Machine-learning estimates, not calculations

* film of Pt3Sn(111) on diamond-structured C(111): ML-estimated r2SCAN+rVV10 (remark: this method failed its lab check) interfacial cleavage energy 1.4 J/m^2
* Immm Sr2PdO3(101) on Fm-3m CaF2(111): ML-estimated r2SCAN+rVV10 work of separation (WoS) 0.7 J/m^2
* cubic ScS(100)/tetragonal TiAl(101) interface: ML-estimated r2SCAN+rVV10 work of separation (WoS) 1.7 J/m^2
* Fm-3m Ag(110) on R-3m PdCoO2(01-15): ML-estimated r2SCAN+rVV10 work of separation (WoS) 1.9 J/m^2
* film of RuAl(110) on SrMoO4(112): ML-estimated r2SCAN+rVV10 (remark: this method failed a lab check: a work of adhesion's change between two substrates) interfacial cleavage energy 0.8 J/m^2
* R-3m Ca2PI(10-14) on P63mc BeO(11-20): ML-estimated r2SCAN+rVV10 work of separation (WoS) 0.5 J/m^2
* monoclinic PbTi3O7(001)/cubic LiF(100) interface: ML-estimated r2SCAN+rVV10 work of separation (WoS) 0.6 J/m^2
* Pm-3n Nb3Au(110) on P-62m Pd2Si(10-10): ML-estimated r2SCAN+rVV10 work of separation (WoS) 4.1 J/m^2
* R-3c AlF3(01-12) on Ia-3 Sc2O3(100): ML-estimated r2SCAN+rVV10 work of separation (WoS) 1.6 J/m^2
* Fm-3m CdF2(111) on F-43m BeS(110): ML-estimated r2SCAN+rVV10 work of separation (WoS) 1.4 J/m^2
* Fd-3m PrPt2(110) on Pm-3m TiRe(110): ML-estimated r2SCAN+rVV10 work of separation (WoS) 4 J/m^2
* cubic ScSb(100)/rhombohedral InSe(0001) interface: ML-estimated r2SCAN+rVV10 (remark: this method failed a lab check: work of separation) work of separation (WoS) 0.2 J/m^2
* P4/mmm FePt(101) on Fm-3m Pd(111): ML-estimated r2SCAN+rVV10 work of separation (WoS) 4.3 J/m^2
* tetragonal W2B(001)/cubic ThP(100) interface: ML-estimated r2SCAN+rVV10 work of separation (WoS) 3.1 J/m^2
* tetragonal NbP(101)/cubic PrHg(100) interface: ML-estimated r2SCAN+rVV10 work of separation (WoS) 3.2 J/m^2
* hexagonal HfB2(11-20)/cubic Pt(111) interface: ML-estimated r2SCAN+rVV10 work of separation (WoS) 5.6 J/m^2
* Pm-3m CuAu3(100) on Pnma Cr3C2(001): ML-estimated r2SCAN+rVV10 work of separation (WoS) 3.7 J/m^2
* orthorhombic YGe(010)/rhombohedral CdCl2(0001) interface: ML-estimated r2SCAN+rVV10 (remark: this method failed a lab check: work of separation) work of separation (WoS) 0.6 J/m^2
* cubic V3Si(110)/cubic LaH2(110) interface: ML-estimated r2SCAN+rVV10 work of separation (WoS) 2.2 J/m^2
* hexagonal TaB2(0001)/tetragonal W2B(101) interface: ML-estimated r2SCAN+rVV10 work of separation (WoS) 6 J/m^2
* cubic MgCu2(111)/hexagonal Pm(0001) interface: ML-estimated r2SCAN+rVV10 work of separation (WoS) 2.8 J/m^2
* cubic RhSi(100)/cubic Mg2Ge(110) interface: ML-estimated r2SCAN+rVV10 (remark: this method failed a lab check: work of separation) work of separation (WoS) 1.9 J/m^2
* cubic Co2MnSi(211)/cubic Ir(111) interface: ML-estimated r2SCAN+rVV10 work of separation (WoS) 4.8 J/m^2
* tetragonal TaP(001)/monoclinic TaS3(10-2) interface: ML-estimated r2SCAN+rVV10 work of separation (WoS) 3 J/m^2
* orthorhombic NiB(010)/orthorhombic V2B3(111) interface: ML-estimated r2SCAN+rVV10 work of separation (WoS) 3.5 J/m^2
* cubic HfRu(110)/cubic PbTe(100) interface: ML-estimated r2SCAN+rVV10 (remark: this method failed a lab check: work of separation) work of separation (WoS) 1.8 J/m^2
* cubic CoGa(110)/monoclinic ZrTe3(001) interface: ML-estimated r2SCAN+rVV10 work of separation (WoS) 1.5 J/m^2
* tetragonal CuInSe2(101)/tetragonal ZnSnAs2(101) interface: ML-estimated r2SCAN+rVV10 work of separation (WoS) 0.8 J/m^2
* rhombohedral PtCoO2(0001)/rhombohedral YOF(0001) interface: ML-estimated r2SCAN+rVV10 (remark: this method failed a lab check: work of separation) work of separation (WoS) 1.1 J/m^2
* cubic K(100)/cubic ZrW2(110) interface: ML-estimated r2SCAN+rVV10 work of separation (WoS) 1.1 J/m^2
* Pnma SrRuO3(010) on Fd-3m Co3O4(100): ML-estimated r2SCAN+rVV10 (remark: this method failed a lab check: work of separation) work of separation (WoS) 2.9 J/m^2
* tetragonal MnIr(110)/cubic C(100) interface: ML-estimated r2SCAN+rVV10 (remark: this method failed a lab check: work of separation) work of separation (WoS) 5.5 J/m^2